Surrogate-model predictions

crystal & symmetry & system & method & remark & result \\
\hline
HfSiO4 & I41/amd & La atom occupying a Hf site paired with P at an O site & surrogate HSE06 & - & binding energy of the +6 complex 2.57 eV \\
hexagonal GaN & - & nearest-neighbor pair of the Ga vacancy and a Li_Ga substitution & estimated HSE06 & - & binding energy at E_F = the conduction band's bottom -2.25 eV \\
monoclinic ZrO2 & P21/c & substitutional Si on the O site directly beside Ga substituting for Zr & ML-predicted HSE06 & shallow levels aren't counted & -2/-3 thermodynamic level below the CBM 1.52 eV \\
Cu2O & Pn-3m & P_Cu-Ti_Cu complex & ML-predicted HSE06 & - & binding energy (positive if they attract) (Fermi level at the conduction band's bottom) 0.11 eV \\
2H-MoS2 & - & Sr-on-Mo substitution with one H atom in an interstitial position as its nearest neighbour & ML-predicted HSE06 & shallow levels aren't counted & 0/-1 charge-state transition energy above the VBM 0.3 eV \\
CdTe & F-43m & substitutional Zr on the Cd sublattice diffusing with a Cd vacancy in charge state 0, zinc-blende & estimated r2SCAN & - & migration barrier 1.26 eV \\
4H-SiC & - & F on the Si site paired with a Si vacancy with charge 0 & surrogate r2SCAN & - & migration barrier 6.55 eV \\
corundum (Al2O3) & - & Cu_Al-H_i pair & ML-predicted HSE06 & shallow levels aren't counted & 0/-1 thermodynamic level below the CBM 4.85 eV \\
YOF & R-3m & P_Y–V_Y pair in the -1 charge state, rhombohedral & estimated r2SCAN & - & kinetic barrier to long-range diffusion 3.25 eV \\
zinc-blende Si0.5Ge0.5 & - & pair made of a vanadium dopant on a silicon site and a boron dopant on a silicon site, an ordered alloy & ML-hybrid DFT (HSE06) & - & binding energy (positive if they attract) (B_Si(-1) + vanadium_Si(0) → B_Si–vanadium_Si(-1)) 0.05 eV \\
GaAs & F-43m & interstitial Te atoms with charge 0, zinc-blende & ML-predicted HSE06 & - & long-range migration barrier 1.04 eV \\
rutile GeO2 & - & interstitial Ni with an interstitial H atom as its nearest neighbour & ML-estimated HSE06 & - & complex binding energy with E_F at mid-gap -0.29 eV \\
monoclinic HfO2 & P21/c & nearest-neighbour pair of one Nb atom in place of a host Hf atom and Mn at an interstitial site & ML-HSE06 & - & defect-pair binding energy for Nb_Hf(+1) + Mn_i(0) → Nb_Hf–Mn_i(+1) 0.34 eV \\
wurtzite AlN & P63mc & vacant N site beside Sn replacing an Al atom & estimated HSE06 & - & binding energy of the neutral pair 3.15 eV \\
beta-Si3N4 & P63/m & Sn on Si's site next to Ta on Si's site & estimated HSE06 & - & fixed-charge binding energy (q = -1) 1.45 eV \\
germanium & - & one N atom in an interstitial position as a nearest neighbour of substitutional As on the Ge site & estimated HSE06 & - & binding energy for As_Ge(+1) + N_i(0) → As_Ge–N_i(+1) 0.23 eV \\